Surrogate-model predictions

Fm-3m Ca(111) on Pm-3m CuAu3(111); ML-estimated r2SCAN+rVV10; ideal work of separation (W_sep): 2.6 J/m2
ZnF2(100)/Ni(001) interface; ML-estimated r2SCAN+rVV10 (remark: this method has passed no lab check, and failed one on pairs that react); separation work: 1 J/m2
Fm-3m AcH2(111) on Pnma Pt3Ge2(001); ML-estimated r2SCAN+rVV10; ideal work of separation (W_sep): 1.9 J/m2
P-6m2 WC(11-20) on I-42m Cu2CdSnS4(103); ML-estimated r2SCAN+rVV10 (remark: this method failed a lab check: work of separation); ideal work of separation (W_sep): 2.5 J/m2
BaAg2(011)/Mo2C(101); ML-estimated r2SCAN+rVV10; ideal work of separation (W_sep): 2 J/m2
P21/c MoO2(100) on Pnma LaGaO3(110); ML-estimated r2SCAN+rVV10 (remark: this method failed a lab check: work of separation); ideal work of separation (W_sep): 1.8 J/m2
R-3m KPrS2(10-14) on F-43m ScNiBi(100); ML-estimated r2SCAN+rVV10; ideal work of separation (W_sep): 1.2 J/m2
P6/mmm LaGa2(0001) on F-43m CdS(111)B; ML-estimated r2SCAN+rVV10 (remark: this method failed a lab check: work of separation); ideal work of separation (W_sep): 2.5 J/m2
Sr3SiO(100)/Cu2GeS3(010); ML-estimated r2SCAN+rVV10; ideal work of separation (W_sep): 1.9 J/m2
P63/mmc AlTi4N3(0001) on P-1 HfZrO4(110) [baddeleyite (110)]; ML-estimated r2SCAN+rVV10 (remark: this method failed a lab check: work of separation); ideal work of separation (W_sep): 2.4 J/m2
NbC(100)/Te2SO7(010); ML-estimated r2SCAN+rVV10 (remark: this method failed a lab check: work of separation); ideal work of separation (W_sep): 0.6 J/m2
B6P(0001)/Be2C(111); ML-estimated r2SCAN+rVV10; ideal work of separation (W_sep): 2 J/m2